Learned estimates of DFT results for possibly hypothetical materials

Q: What does ML-r2SCAN with HSE06's shift give for amorphous hafnium tantalum lutetium germanium oxide (Hf0.37Ta0.27Lu0.26Ge0.1O2.005) (remark: a learned potential made the glass; this method failed a lab check)?
A: The estimated Tauc bandgap E_g is 5.02 eV.

Task: estimate the ML-r2SCAN with HSE06's shift result for amorphous titanium gallium oxide (Ti0.69Ga0.31O1.845) (remark: a learned potential made the glass; this method failed a lab check).
Answer: estimated Tauc bandgap E_g 4.12 eV

Q: What does ML-r2SCAN with HSE06's shift give for amorphous Si7Ge6Te43Se44 (remark: a learned potential made the glass; this method failed a lab check)?
A: The estimated Tauc bandgap E_g is 0.90 eV.

Task: estimate the ML-r2SCAN with HSE06's shift result for amorphous Se-Ge-Sb (27 at.% Ge and 20 at.% Sb, balance Se) (remark: a learned potential made the glass; this method failed a lab check).
Answer: estimated Tauc bandgap E_g 1.00 eV

Q: What does ML-r2SCAN with HSE06's shift give for amorphous YBON (37 at.% Y, 7 at.% B, 35.8 at.% O and 20.1 at.% N) (remark: a learned potential made the glass; this method failed a lab check)?
A: The estimated Tauc bandgap E_g is 3.44 eV.

Task: estimate the ML-r2SCAN with HSE06's shift result for amorphous Sb-Ga-As-In (34 at.% Ga, 16 at.% As and 8 at.% In, balance Sb) (remark: a learned potential made the glass; this method failed a lab check).
Answer: estimated Tauc bandgap E_g 0.45 eV

Q: What does ML-r2SCAN with HSE06's shift give for amorphous Al50Nb17Hf16Ti17 oxide (remark: a learned potential made the glass; this method failed a lab check)?
A: The estimated Tauc bandgap E_g is 4.30 eV.

Task: estimate the ML-r2SCAN with HSE06's shift result for amorphous Ge26Te44Se30 (remark: a learned potential made the glass; this method failed a lab check).
Answer: estimated Tauc bandgap E_g 0.87 eV

Task: estimate the ML-r2SCAN with HSE06's shift result for amorphous Nb61Hf36Bi3 oxide (remark: a learned potential made the glass; this method failed a lab check).
Answer: estimated Tauc bandgap E_g 4.23 eV

Task: estimate the ML-r2SCAN with HSE06's shift result for amorphous Sb-Te-Hf (24 at.% Te and 19 at.% Hf, balance Sb) (remark: a learned potential made the glass; this method failed a lab check).
Answer: estimated Tauc bandgap E_g 0.71 eV

Q: What does ML-r2SCAN with HSE06's shift give for amorphous hafnium aluminum titanium oxide (Hf0.71Al0.17Ti0.12O1.915) (remark: a learned potential made the glass; this method failed a lab check)?
A: The estimated Tauc bandgap E_g is 4.34 eV.

Q: What does ML-r2SCAN with HSE06's shift give for amorphous boron zinc aluminum oxide (B0.51Zn0.28Al0.21O1.36) (remark: a learned potential made the glass; this method failed a lab check)?
A: The estimated Tauc bandgap E_g is 5.07 eV.

Task: estimate the ML-r2SCAN with HSE06's shift result for amorphous silicon tantalum strontium oxide (Si0.48Ta0.45Sr0.07O2.155) (remark: a learned potential made the glass; this method failed a lab check).
Answer: estimated Tauc bandgap E_g 5.07 eV

Q: What does ML-r2SCAN with HSE06's shift give for amorphous SiAlON (22.8 at.% Si, 20.2 at.% Al, 19.4 at.% O and 37.6 at.% N) (remark: a learned potential made the glass; this method failed a lab check)?
A: The estimated Tauc bandgap E_g is 4.77 eV.

Q: What does ML-r2SCAN with HSE06's shift give for amorphous Se-Ge-P-In (18 at.% Ge, 12 at.% P and 7 at.% In, balance Se) (remark: a learned potential made the glass; this method failed a lab check)?
A: The estimated Tauc bandgap E_g is 1.63 eV.

Q: What does ML-r2SCAN with HSE06's shift give for amorphous Te-Se-As-S (20 at.% Se, 7 at.% As and 6 at.% S, balance Te) (remark: a learned potential made the glass; this method failed a lab check)?
A: The estimated Tauc bandgap E_g is 0.61 eV.